# Properties predicted by machine learning for known or invented materials (not simulated directly)

Compound; Space group; System; Functional; Result
Y3MgScGa3Ru3; I-4m2; (001) surface; an ML model of the study of adsorption in HSE06+D4 (starting from r2SCAN's structures); energy of adsorption of sulfur from D4-corrected HSE06 -2.9 eV
Fe₂ZrGa; Pmma, orthorhombic; (102)-oriented surface; an ML model of the study of adsorption in HSE06+D4 (starting from r2SCAN's structures); energy of adsorption of oxygen from D4-corrected HSE06 -2.3 eV
La₂Cu₅Al₅; Pmmm, orthorhombic; (011)-oriented surface; an ML model of the study of adsorption in HSE06 (starting from r2SCAN+rVV10's structures); energy of sulfur adsorption with the Heyd–Scuseria–Ernzerhof (HSE06) functional -2.7 eV
La2In5As3; Cmmm; (010) surface; ML-DFT (r2SCAN); ΔE_ads(OH) at the r²SCAN level -0.6 eV
Sc₃Co₂Ga; P4/mmm, tetragonal; (212)-oriented surface; ML-DFT (r2SCAN); ΔE_ads(NH₃) at the r²SCAN level -1.1 eV
W₃SiN₆; P3, trigonal; (0001)-oriented surface; ML-BEEF-vdW, on RPBE's structures; BEEF-vdW oxygen adsorption energy E_ads 0.1 eV
RhNi₃; Pm3̄m, cubic; (111)-oriented surface; ML-DFT (r2SCAN); H adsorption energy (r2SCAN) -0.6 eV
SrMn2Fe2Ge4; Pnma; (111) surface; an ML model of the study of adsorption in HSE06 (starting from r2SCAN's structures); energy of sulfur adsorption with the Heyd–Scuseria–Ernzerhof (HSE06) functional -1.9 eV
TlBiP₂S₇; P2₁/c, monoclinic; (101̄)-oriented surface; an ML model of the study of adsorption in HSE06+D4 (starting from r2SCAN's structures); energy of adsorption of sulfur from D4-corrected HSE06 0.8 eV
GeTaS₂; P6₃/mmc, hexagonal; (101̄3)-oriented surface; ML-DFT (r2SCAN); S adsorption energy (r2SCAN) -1.2 eV
Ti4InC3; P63/mmc; (0001) surface; an ML model of the study of adsorption in HSE06+D4 (starting from r2SCAN's structures); E_ads of HCOO (HSE06+D4) -3.9 eV
ZrNiCd; P-62m; (20-21) surface; ML-RPBE; RPBE ΔE_ads(*H) -0.7 eV
Y₅InGa₂; I4/mcm, tetragonal; (001)-oriented surface; an ML model of the study of adsorption in HSE06 (starting from r2SCAN+rVV10's structures); ΔE_ads(CO) at the HSE06 level -3.0 eV
LiW3S4; P-1; (100) surface; an ML model of the study of adsorption in HSE06 (starting from r2SCAN's structures); energy of hydrogen adsorption with the Heyd–Scuseria–Ernzerhof (HSE06) functional 0.2 eV
Ta₆BeGe₂; P6̄2m, hexagonal; (202̄1)-oriented surface; ML-RPBE; RPBE ΔE_ads(*H) -1.2 eV
ZrPd₆In₅; P4/mmm, tetragonal; (113)-oriented surface; ML-BEEF-vdW, on RPBE's structures; BEEF-vdW oxygen adsorption energy E_ads -1.0 eV
K₆Be₈O₁₁; P1̄, triclinic; (001)-oriented surface; ML-RPBE; RPBE ΔE_ads(*H) 0.9 eV
Zn₂VN₃; Cmc2₁, orthorhombic; (110)-oriented surface; ML-DFT (r2SCAN); O adsorption energy (r2SCAN) 1.6 eV
NbFeRh₆; P4/mmm, tetragonal; (201)-oriented surface; ML-RPBE; RPBE ΔE_ads(*H) -0.6 eV
Lu₂Au₂Tl; P4/mbm, tetragonal; (201)-oriented surface; an ML model of the study of adsorption in HSE06+D4 (starting from r2SCAN's structures); energy of adsorption of nitrogen from D4-corrected HSE06 -1.0 eV
SbPtSe; P2₁3, cubic; (100)-oriented surface; ML-RPBE; RPBE ΔE_ads(*H) -0.1 eV
HfNi₃Au₄; I4/mmm, tetragonal; (112)-oriented surface; ML-DFT (r2SCAN); ΔE_ads(H₂O) at the r²SCAN level -1.0 eV
La₂ScAlO; P4/mmm, tetragonal; (111)-oriented surface; ML-RPBE; RPBE ΔE_ads(*Cl) -2.7 eV
Fe₆Rh₅Pt; P2/m, monoclinic; (001)-oriented surface; ML-RPBE; RPBE ΔE_ads(*N) -0.1 eV
ordered Ti₀.₅Hf₀.₅B₂; P6/mmm, hexagonal; (0001)-oriented surface; an ML model of the study of adsorption in HSE06+D4 (starting from r2SCAN's structures); energy of adsorption of hydrogen from D4-corrected HSE06 -1.6 eV
RhHfO₃; R3c, rhombohedral; (112̄0)-oriented surface; an ML model of the study of adsorption in HSE06+D4 (starting from r2SCAN's structures); energy of adsorption of oxygen from D4-corrected HSE06 0.6 eV
BaCa₂F₇; C2/m, monoclinic; (100)-oriented surface; an ML model of the study of adsorption in HSE06 (starting from r2SCAN's structures); ΔE_ads(CO) at the HSE06 level -0.7 eV
tantala; C2/c, monoclinic; (100)-oriented surface; ML-RPBE; RPBE ΔE_ads(*O) 2.9 eV
Ca₃In; Pnma, orthorhombic; (001)-oriented surface; ML-RPBE; RPBE ΔE_ads(*H) -0.7 eV
V₂RuB₂; Pnnm, orthorhombic; (221)-oriented surface; ML-RPBE; OH adsorption energy (RPBE) -1.1 eV
Y₃Ag; P6₃/mmc, hexagonal; (101̄0)-oriented surface; an ML model of the study of adsorption in HSE06+D4 (starting from r2SCAN's structures); energy of adsorption of fluorine from D4-corrected HSE06 -3.4 eV
BaZnAs₂; I4/mmm, tetragonal; (001)-oriented surface; an ML model of the study of adsorption in HSE06 (starting from r2SCAN's structures); ΔE_ads(OH) at the HSE06 level -0.8 eV